Machine-learning estimates, not calculations

| Formula | Functional | Remark | Result |
|---|---|---|---|
| Ni3Sn4(100) [C2/m]/BiOI(001) [P4/nmm] | estimated r²SCAN+rVV10 | this method failed a lab check: work of separation | ideal work of separation (W_sep) 0.8 J/m2 |
| AlP(111)A [F-43m]/YSF(0001) [P63/mmc] | estimated r²SCAN+rVV10 | - | ideal work of separation (W_sep) 1.3 J/m2 |
| Cu2CdGeTe4(001) [I-42m]/Fe3Al2Si3(001) [P-1] | estimated r²SCAN+rVV10 | - | ideal work of separation (W_sep) 2 J/m2 |
| interface between Nb(110) and SrF2(110) | estimated r²SCAN+rVV10 | this method failed a lab check: a work of adhesion's change between two substrates | separation work 0.7 J/m2 |
| Pm-3m HoMg(110) on P-3m1 HfS2(0001) | estimated r²SCAN+rVV10 | this method failed a lab check: work of separation | ideal work of separation (W_sep) 1.6 J/m2 |
| Ag(110) [Fm-3m]/Ta3Al2C(110) [P4132] | estimated r²SCAN+rVV10 | - | ideal work of separation (W_sep) 3 J/m2 |
| Pt2Te3(0001) [R-3m]/FeNi(001) [P4/mmm] | estimated r²SCAN+rVV10 | - | ideal work of separation (W_sep) 1.5 J/m2 |
| P-3m1 Ni2In3(10-10) on Pm-3m FeNi3(100) | estimated r²SCAN+rVV10 | - | ideal work of separation (W_sep) 3.5 J/m2 |
| Fd-3m PrPt2(100) on Fm-3m Cu(100) | estimated r²SCAN+rVV10 | - | ideal work of separation (W_sep) 3 J/m2 |
| BaMoO3(110) [Pm-3m]/Sb2Se3(101) [Pnma] | estimated r²SCAN+rVV10 | this method failed a lab check: work of separation | ideal work of separation (W_sep) 0.7 J/m2 |
| Ir(111) on NbN(110) (rock salt structure) | estimated r²SCAN+rVV10 | this method has passed no lab check, and failed one on pairs that react | separation work 4.1 J/m2 |
| NbTe4(100) [P4/mcc]/PtTe(0001) [R-3m] | estimated r²SCAN+rVV10 | - | ideal work of separation (W_sep) 0.4 J/m2 |
| Co2FeAl(111) [Fm-3m]/CeO2(111) [Fm-3m] | estimated r²SCAN+rVV10 | this method failed a lab check: work of separation | ideal work of separation (W_sep) 2.9 J/m2 |
| Hf(10-10) [P63/mmc]/NaLuS2(0001) [R-3m] | estimated r²SCAN+rVV10 | this method failed a lab check: work of separation | ideal work of separation (W_sep) 0.8 J/m2 |
| Hf2S(10-12) [P63/mmc]/Ag2SiS3(001) [P21/c] | estimated r²SCAN+rVV10 | this method failed a lab check: work of separation | ideal work of separation (W_sep) 2.1 J/m2 |
| Mo(100) [Im-3m]/Cr3C(010) [Pnma] | estimated r²SCAN+rVV10 | - | ideal work of separation (W_sep) 5.9 J/m2 |
| CaZn2P2(0001) [P-3m1]/CaGeN2(110) [I-42d] | estimated r²SCAN+rVV10 | - | ideal work of separation (W_sep) 1.2 J/m2 |
| Pd(110) [Fm-3m]/NaCl(100) [Fm-3m] | estimated r²SCAN+rVV10 | this method failed a lab check: work of separation | ideal work of separation (W_sep) 0.8 J/m2 |
| Co(10-10) [P63/mmc]/CdAs2(100) [I4122] | estimated r²SCAN+rVV10 | this method failed a lab check: work of separation | ideal work of separation (W_sep) 2 J/m2 |
| ZrRu(100) [Pm-3m]/SrO2(001) [I4/mmm] | estimated r²SCAN+rVV10 | this method failed a lab check: work of separation | ideal work of separation (W_sep) 7.5 J/m2 |
| ZrGe2(010) [Cmcm]/Bi2Te2Se(0001) [R-3m] | estimated r²SCAN+rVV10 | this method failed a lab check: work of separation | ideal work of separation (W_sep) 1 J/m2 |
| Nb3Si2(100) [P4/mbm]/Bi2O3(010) [P21/c] | estimated r²SCAN+rVV10 | this method failed a lab check: work of separation | ideal work of separation (W_sep) 1.6 J/m2 |
| Ru(10-10) [P63/mmc]/SrUO4(01-12) [R-3m] | estimated r²SCAN+rVV10 | this method failed a lab check: work of separation | ideal work of separation (W_sep) 1.8 J/m2 |
| In2S3(001) [I41/amd]/Cu3VS4(100) [P-43m] | estimated r²SCAN+rVV10 | - | ideal work of separation (W_sep) 0.9 J/m2 |